Estimates for ideal, clean interfaces

According to estimated r²SCAN+rVV10, Re(0001) on top of valentinite-structured Sb2O3(100) (remark: this method failed a lab check: a work of adhesion's change between two substrates) has a separation work of 0.7 J/m2.
At the estimated r²SCAN+rVV10 level, ε-GaSe(0001) deposited on BP(111)A shows an ideal work of separation (W_sep) of 0.3 J/m2.
According to estimated r²SCAN+rVV10, CaMg2As2(0001) deposited on NiTiO3(0001) has an ideal work of separation (W_sep) of 1.66 J/m2.
According to estimated r²SCAN+rVV10, MgB9N(0001) deposited on Si(100) has an ideal work of separation (W_sep) of 2.52 J/m2.
According to estimated r²SCAN+rVV10, Hf(10-11) deposited on Ti3Al(0001) has an ideal work of separation (W_sep) of 3.78 J/m2.
According to estimated r²SCAN+rVV10, Ni(100) deposited on ScAs(100) has an ideal work of separation (W_sep) of 2.82 J/m2.
According to estimated r²SCAN+rVV10, TiSb2(101) deposited on Xe(100) (remark: this method failed a lab check: work of separation) has an ideal work of separation (W_sep) of 0.18 J/m2.
According to estimated r²SCAN+rVV10, SrMg(111) deposited on CaTi2O4(010) has an ideal work of separation (W_sep) of 1.76 J/m2.
According to estimated r²SCAN+rVV10, Pt(111) deposited on Cr2O3(10-11) (remark: this method failed a lab check: work of separation) has an ideal work of separation (W_sep) of 1.82 J/m2.
At the estimated r²SCAN+rVV10 level, Re(10-10) deposited on Ta2Ni(101) shows an ideal work of separation (W_sep) of 5.45 J/m2.
At the estimated r²SCAN+rVV10 level, CuSe2(010) deposited on hexagonal GaN(10-10) (remark: this method failed a lab check: work of separation) shows an ideal work of separation (W_sep) of 1.14 J/m2.
According to estimated r²SCAN+rVV10, P-3m1 Ni2In3(01-11) on I4mm BaSrTi2O6(110) [perovskite (100)] (remark: this method failed a lab check: work of separation) has an ideal work of separation (W_sep) of 1.03 J/m2.
According to estimated r²SCAN+rVV10, Ti2GaN(0001) deposited on BeO(10-10) (remark: this method failed a lab check: work of separation) has an ideal work of separation (W_sep) of 1.72 J/m2.
According to estimated r²SCAN+rVV10, Zr5Te6(11-20) deposited on Pd(111) has an ideal work of separation (W_sep) of 3.17 J/m2.
At the estimated r²SCAN+rVV10 level, SrBiO3(10-1) deposited on LiAlSi(110) shows an ideal work of separation (W_sep) of 3.18 J/m2.
At the estimated r²SCAN+rVV10 level, BaHI(001) deposited on BeF2(10-11) shows an ideal work of separation (W_sep) of 0.33 J/m2.
According to estimated r²SCAN+rVV10, Ba2Nb5O9(001) deposited on Cs(100) has an ideal work of separation (W_sep) of 1.12 J/m2.
At the estimated r²SCAN+rVV10 level, As(0001) deposited on NbGa3(001) shows an ideal work of separation (W_sep) of 1.22 J/m2.
According to estimated r²SCAN+rVV10, LaGa2(10-12) deposited on Cr(110) has an ideal work of separation (W_sep) of 2.82 J/m2.
At the estimated r²SCAN+rVV10 level, Fm-3m Cu(100) on I4/mmm VNi3(112) shows an ideal work of separation (W_sep) of 3.93 J/m2.
According to estimated r²SCAN+rVV10, Ta2C(0001) deposited on AlB2(0001) has an ideal work of separation (W_sep) of 6.62 J/m2.
According to estimated r²SCAN+rVV10, Cmcm HfGe2(001) on F-43m GaP(110) (remark: this method failed a lab check: work of separation) has an ideal work of separation (W_sep) of 1.1 J/m2.
At the estimated r²SCAN+rVV10 level, LaRh2(111) deposited on SrHg(100) shows an ideal work of separation (W_sep) of 2.08 J/m2.
According to estimated r²SCAN+rVV10, MoP(10-10) deposited on Gd2BiO2(103) has an ideal work of separation (W_sep) of 1.47 J/m2.